Predictions of a model fitted to DFT for real and hypothetical materials

| Formula | Symmetry | Theory | Bulk modulus B$_{0}$ [GPa] |
|---|---|---|---|
| YSrIrSi | R3m | ML-r²SCAN+rVV10 | 44.5 |
| LiLa2CrTa2O8F4 | P-1 | ML-DFT (r2SCAN) | 115 |
| K$_{3}$MgCl$_{5}$ | I4/mcm, #140 | ML-r²SCAN+rVV10 | 19.4 |
| WGa2 | Cmcm | ML-DFT (PBEsol) | 178 |